A fitted model's guesses for known or invented materials (not simulated directly)

ML-DFT-r2SCAN run on Sb3SiTi5 in P6_3/mcm finished: predicted band gap = 0.00 eV
ML-r²SCAN with HSE06's shift run on melt-quenched amorphous aluminum titanium lanthanum oxide (Al0.46Ti0.38La0.16O1.69) (remark: a learned potential made the glass; this method failed a lab check) finished: predicted Tauc bandgap E_g = 4.41 eV
ML-DFT-r2SCAN run on HfRh6Zn5 in Cmmm finished: predicted band gap = 0.00 eV
ML-r²SCAN+rVV10 with HSE06 band edges run on cubic Ca(110) deposited on cubic GaAs(100), lattice match 2 (remark: this method failed a lab check) finished: n-type Schottky barrier = 0.49 eV
ML-r²SCAN+rVV10 run on cubic PdSb2(111) on top of cubic Ag(111) (remark: this method failed a lab check) finished: interfacial work of separation = 1.82 J/m2
ML-DFT-r2SCAN run on FeCo7Ni4 in I212121, (102) surface finished: surface formation energy = 2.43 J/m2
ML-DFT-r2SCAN run on CaAg2TiS4 in I222 finished: predicted band gap = 0.35 eV
ML-r²SCAN+rVV10 run on cubic InAs(100) on top of orthorhombic GdScO3(100) (remark: this method failed a lab check) finished: interfacial work of separation = 0.84 J/m2
ML-HSE06+D3 run on Sb16Th9Ti3 in I-43d finished: ΔE_f = -0.94 eV per atom
ML-DFT-r2SCAN run on Hf2NbAlHg2 in P2/m finished: bulk modulus B = 119 GPa
ML-r²SCAN+rVV10 with HSE06 band edges run on cubic ZrC(100) deposited on orthorhombic BaTiO3(010) (remark: this method failed a lab check) finished: n-type Schottky barrier = 0.21 eV
ML-DFT-r2SCAN run on O16P4PbSn3 in P2_1, neutral tin-site vacancy (V_Sn), Sn-rich conditions finished: defect formation enthalpy ΔH_f = 4.83 eV